Surrogate-model predictions.

When KMg2(SeO3)2(OH) (Pnma) is calculated with ML-r2SCAN, the energy of formation is -1.79 eV per atom.
We ran ML-r2SCAN with HSE06's shift on a-Sb-Se-As-S (39 at.% Se, 11 at.% As and 5 at.% S, balance Sb) (remark: a learned potential made the glass; this method failed a lab check) and found that its predicted Tauc gap is 0.85 eV.